Machine-learned estimates follow: all values approximate what the named method would give, and none is a calculation or measurement. Some random noise has been added.

We consider an interstitial Al atom paired with one Ag atom in place of a host Ge atom at nearest-neighbour distance in germanium, for which the ML-estimated HSE06 binding energy (cost of moving the two defects far apart, all species neutral) is about 2.58 eV.
Entry for the Zr interstitial as a nearest neighbour of a single Ta atom replacing Si in SiGe (F-43m) (remark: all defects neutral): ML-estimated HSE06 defect-pair binding energy = about 1.9 eV.
Entry for the Hf_Si substitutional defect in the first coordination shell of the In_Si substitutional defect in SiGe (remark: all defects neutral): ML-estimated HSE06 defect-pair binding energy = 0.2 eV.
Next is the 1NN complex of an interstitial Cl atom with N at a site normally held by Ge in germanium, where ML-estimated HSE06 puts the pairing energy (isolated neutral defects minus neutral pair, positive if bound) at 2.2 eV.
With the ML-estimated HSE06 functional, the interstitial trapping energy (energy before capture minus energy after, neutral charge states throughout) for O at an interstitial site attached to a vacant site bordered by three Si in substitutional positions in Ge (Fd-3m) works out to 3.3 eV.
For Li occupying one Si site immediately neighbouring Pd at a site normally held by Si in silicon, ML-estimated HSE06 gives the complex binding energy (sum of the two neutral formation energies minus that of the neutral pair) as about 1.6 eV.
Our ML-estimated HSE06 estimate of the trapping energy (energy released when the neutral cluster binds one more neutral interstitial) for the defect in Si (Fd-3m) made by adding an extra Pd atom between lattice sites to a complex of one vacancy and four Be on adjoining lattice sites is 2.1 eV.
With ML-estimated HSE06, the capture energy (drop in energy on adding one neutral interstitial to the neutral cluster) for the Al_i defect added to the vacancy-centred P3V cluster in Si (Fd-3m) is about 5.22 eV.
The value we adopt for the ML-estimated HSE06 binding energy of the added interstitial of the Al interstitial attached to a complex of one vacancy and four N on adjoining lattice sites in silicon (remark: all defects neutral) is 1.6 eV.
If ML-estimated HSE06 is used for an interstitial B atom bound to the dopant-decorated vacancy BeV in germanium, the resulting interstitial trapping energy (energy before capture minus energy after, neutral charge states throughout) is 5.1 eV.
Using ML-estimated HSE06, we find that the binding energy (separated minus paired, all defects neutral) for silicon with a single Sc interstitial sitting right next to the Ga-on-Si substitution is about 1.81 eV.
ML-estimated HSE06 | a single Br atom replacing Ge in the first coordination shell of a single Cd atom replacing Ge in SiGe (F-43m) | neutral-pair binding energy | 1.7 eV
Within ML-estimated HSE06, the interstitial trapping energy (energy before capture minus energy after, neutral charge states throughout) for a monovacancy with one C substituted in its first shell in Si after capturing the Na_i defect comes to 3.2 eV.
When a substitutional Zr atom and B occupying one Ge site in adjacent positions in the germanium lattice is treated with ML-estimated HSE06, the pair binding energy (energy of the isolated neutral defects minus that of the neutral pair) is about 0.7 eV.
Result for a single Ti interstitial added to the dopant-decorated vacancy Al4V in Ge (Fd-3m) (remark: all defects neutral), ML-estimated HSE06 level, incremental interstitial binding energy: about 2.49 eV.
